Output of a DFT surrogate (not first-principles results)

crystal & space group & functional & elastic stiffness C44 [GPa] \\
\hline
C16H18Sc3N2O18As4 & P-1 & ML-r²SCAN+rVV10 & 15.3 \\
Ba3Mg2Au4 & C2/m & ML-r²SCAN & 13.9 \\
Ca2GdBe4Co6Ni2Ir2 & Fmmm & ML-r²SCAN & 49.7 \\
LuTaO4 & P2/c & ML-r²SCAN & 70.7 \\
Pu14Sc19TaGe14N13 & I4/mmm & ML-r²SCAN & 68.5 \\
Nb4ZnC2Sb & P-6m2 & ML-r²SCAN & 116.0 \\
Mn2Co4GaAs & P4/mmm & ML-r²SCAN & 136.2 \\
Al2GaCrS8 & Cmmm & ML-r²SCAN & 30.9 \\
SrAlZn2Ga2 & P-3m1 & ML-r²SCAN & 27.3 \\
Y3TaIn5 & P-62m & ML-r²SCAN & 60.0 \\
Sr8Rh2Ga & C2/m & ML-r²SCAN & 11.9 \\
ordered Ba0.75Ca0.25Mg & P4/mmm & ML-r²SCAN & 18.5 \\
Mg7ScMn8Ga6Ru2 & Pmmn & ML-r²SCAN & 55.6 \\
Ca3LaSn4 & P4/mmm & ML-r²SCAN & 26.4 \\
CsRb2Y3S6 & Ama2 & ML-r²SCAN+rVV10 & 19.7 \\
Y7Mg3Sn2Ge7 & P4/mbm & ML-r²SCAN & 53.6 \\
Sc2RuGa2 & P4/mbm & ML-r²SCAN & 79.7 \\
Mg4Sc4Mn2Sn2S21 & P-1 & ML-r²SCAN+U & 24.9 \\
Zn3Cd3Sb3AsN2 & P2_12_12_1 & ML-r²SCAN & 30.4 \\
Ca12Te2P3N3O & Cmcm & ML-r²SCAN & 35.8 \\
SrCaTiS4 & I4mm & ML-r²SCAN & 26.7 \\
Ba4Sc2BrClO8 & P2_1/c & ML-r²SCAN & 33.1 \\
SrAuZnSi2 & I-4m2 & ML-r²SCAN & 61.2 \\
Mn4Mo & I4/m & ML-r²SCAN & 85.2 \\